Predictions of a model fitted to DFT

Ti-doped Co at 900 K by ML-r2SCAN -> free energy of solute segregation to grain boundaries -0.3 eV
NiAl(110)/Ti-ended PbTiO3(100) by ML-r2SCAN+rVV10 (remark: this method failed a lab check) -> ideal work of separation (W_sep) 1.3 J/m^2
AlZn12In3Sb4Te9S3 (Amm2) by ML-r2SCAN -> r2SCAN-calculated ε_inf 9
amorphous hafnium aluminum lanthanum oxynitride (Hf0.72Al0.23La0.05O1.262N0.399) by ML-r2SCAN+rVV10 (remark: a learned potential made the glass) -> Young's modulus E 154 GPa
Al5Cu4Sr2 (Fmmm, No. 69) by ML-r2SCAN -> plasma frequency ωp 3.9 eV
Cr3Sc12Zr2C9N7 (R3m, No. 160) by ML-r2SCAN -> shear modulus 158 GPa
amorphous Ge82P9Si9 oxide by ML-r2SCAN+rVV10 (remark: a learned potential made the glass) -> formation energy E_f -1.9 eV per atom
La0.5Bi0.5Al0.25Lu0.75O3/Sr0.5Ca0.5Zr0.75Ti0.25O3 interface on a (001) BaHf0.25Sn0.75O3 substrate by an ML model of a dielectric-dependent hybrid + SOC (remark: this method failed a lab check) -> valence band lineup (first layer measured from the second layer) 1.1 eV
BaNi/a-ZrO2 gate stack by ML-r2SCAN (remark: a learned potential made the glass; this method failed a lab check) -> effective gate work function φm,eff 3.6 eV
Zn20Cu3SbPd8 (Amm2, No. 38) by ML-r2SCAN -> bulk resistivity at room temperature 18 μΩ-cm
CuBr(OH) (2L) by ML-r2SCAN+rVV10 (remark: this method failed a lab check) -> interfacial work of separation 0.39 J/m^2
PuO2(SO4) (plutonyl sulfate) (P2_1/c, No. 14) by ML-r2SCAN+U, with PBEsol+U's ε∞ -> static k value 8
Ru3GdC2 (30-31) (P6/mmm, No. 191) by ML-r2SCAN -> WF 3.9 eV
Mn-doped Ag at 700 K by ML-r2SCAN -> free energy of solute segregation to grain boundaries 0.0 eV
Pt3In on Si(110) by ML-r2SCAN -> areal energy density of the interface -1.3 J/m^2
Cu3Gd3Sb4 (I-43d, No. 220) by ML-r2SCAN+rVV10 -> isotopically pure average lattice thermal conductivity at 300 K (r2SCAN, BTE) 2.8 W/mK
SnIn12Zn2Mg2Ba4 (Pmm2, No. 25) by ML-r2SCAN -> plasma frequency ωp 3.4 eV
GaAs0.875P0.125/Si interface on a (001) Si substrate by ML-HSE06 + SOC (remark: this method failed a lab check) -> valence band lineup (first layer measured from the second layer) 0.5 eV
Al3ZnRu2 (P6_3/mmc, No. 194) by ML-r2SCAN -> predicted band-gap energy 0.0 eV
Au2Te4O11 (C2/c, No. 15) by ML-r2SCAN -> electron effective mass 2.3 m0
GaNi5Se2 (001) (I4/mmm, No. 139) by ML-r2SCAN -> DFT-r2SCAN OH adsorption energy 1.7 eV
BeMg4Hf3Si13O37 (Cmme, No. 67) by ML-r2SCAN and HSE06 -> static k value 5.8
PaCe3Ba3KAs8 (R-3m, No. 166) by ML-r2SCAN -> bulk modulus K 51 GPa
SrS(100) with an YNi2(100) overlayer by ML-r2SCAN+rVV10 with HSE06 band edges (remark: this method failed a lab check) -> n-type Schottky barrier height 0.4 eV